# ML estimates for real and hypothetical materials (not first-principles results)

Calculations on La3Ga5PuO14 in P321 with ML-DFT-r2SCAN yield an electronic permittivity of 4.08.
Calculations on AlSiSe in R-3m with ML-DFT-r2SCAN yield an electronic permittivity by r2SCAN of 6.99.
Calculations on RbGdS₂ (rubidium gadolinium sulfide) in R-3m with ML-r²SCAN+rVV10 and HSE06 yield an electronic permittivity of 4.44.
Calculations on Ba2MgSb2 in Pnma with ML-DFT-r2SCAN yield an electronic permittivity by r2SCAN of 8.9.
Calculations on RbUF₅ (rubidium uranium fluoride) in P-43m with ML-DFT-HSE06 yield an electronic permittivity of 2.21.
Calculations on Ba₂AlGeP in P2₁/m with ML-DFT-HSE06 yield an electronic permittivity of 11.9.
Calculations on CrCoAg₂SeO₅ in Cc with ML-r²SCAN+U yield an electronic permittivity of 5.94.
Calculations on MgNiZrO4 in P4122 with ML-HSE06, on the structure from r²SCAN yield an electronic permittivity in HSE06 of 3.72.